PbGeO₃/SrSn₀.₅Ti₀.₅O₃ interface on a (001) KTaO₃ substrate / an ML model of a dielectric-dependent hybrid + SOC (remark: this method failed a lab check) / band offset VBM(PbGeO₃) − VBM(SrSn₀.₅Ti₀.₅O₃) 1.04 eV
amorphous Zn71Al26In3 oxide / ML-r2SCAN+rVV10 (remark: a learned potential made the glass) / elastic modulus (E) 98 GPa
melt-quenched amorphous germanium-silicon-sulfur (26 at.% Ge, 16 at.% Si and 58 at.% S) / an ML model of a learned potential / density ρ 2.54 g/cc
melt-quenched amorphous Al-Sc-Si-O (cation ratio Al:Sc:Si = 43:36:21) / ML-r²SCAN (remark: a learned potential made the glass) / predicted band gap (tail states included) 4.24 eV
Ni3ClAs3 in Pmmn / ML-r2SCAN+rVV10 / formation enthalpy -0.33 eV/atom
β-(Al₀.₂₅Ga₀.₇₅)₂O₃/β-(Al₀.₆₂₅Ga₀.₃₇₅)₂O₃ interface on a (010) β-AlIn₀.₂₅Ga₀.₇₅O₃ substrate / an ML model of a dielectric-dependent hybrid + SOC (remark: this method failed a lab check) / band offset CBM(β-Al₁.₂₅Ga₀.₇₅O₃) − CBM(β-Al₀.₅Ga₁.₅O₃) 0.83 eV
Sc4U3Sb2Te4As in P63/mmc / ML-r²SCAN / shear modulus G 39.1 GPa
H₆Na₃V in P2₁/c / ML-r2SCAN+U / formation enthalpy -0.29 eV/atom